crystal	functional	interface energy [J/m²]
ReSi/InGaP₂ (110) interface	ML-r²SCAN	1.44
HfZn₂/Ga₂AsSb (110) interface	ML-r²SCAN	0.52
Sc₅Si₃/InAs (001) interface	ML-r²SCAN	-0.56
Be/InAlAs₂ (001) interface	ML-r²SCAN	1.58
Nb₃Ga₂/InAlP₂ (001) interface	ML-r²SCAN	0.36
MgLa/β-Ga₂O₃ (001) interface	ML-r²SCAN	-5.37
NiSb/InP (110) interface	ML-r²SCAN	0.79
PtSi on AlSb(001)	ML-r²SCAN	0.26
HfAl₃/Si (111) interface, with segregated Sc	ML-r²SCAN	0.62
MoNi₃/H-terminated diamond (110) interface	ML-r²SCAN	1.49
TiSe/CdTe (001) interface	ML-r²SCAN	0.42
V/4H-SiC (0001̄) interface	ML-r²SCAN	0.77
ScAg/AlN (0001̄) interface	ML-r²SCAN	1.17
Rh₂P/3C-SiC (001) interface	ML-r²SCAN	1.32
ScCu/Ga₂AsP (110) interface	ML-r²SCAN	-1.14
AuIn2 on GaP(001)	ML-r²SCAN	0.90
Au₃In/Ge (001) interface	ML-r²SCAN	0.46
Nb₃Ir/α-Ga₂O₃ (112̄0) interface	ML-r²SCAN	-1.49
ZrNi₃/Si (001) interface, with segregated N	ML-r²SCAN	0.03
Ti₂In₅/Si (111) interface	ML-r²SCAN	0.84
Pt₂Ge/Si (001) interface, with segregated Hf	ML-r²SCAN	-0.54
Ti₃Ga/SiGe (110) interface	ML-r²SCAN	0.11
TaSi₂/Ga₂AsSb (001) interface	ML-r²SCAN	1.55
Ti₃AlC₂/3C-SiC (001) interface	ML-r²SCAN	-0.11